trigonal NbAsS$_{2}$ (space group #164) | ML-r2SCAN | unscreened plasma frequency: 3.61 eV
orthorhombic Al$_{4}$Nb$_{3}$Ti (space group #31) | ML-r2SCAN | unscreened plasma frequency: 2.66 eV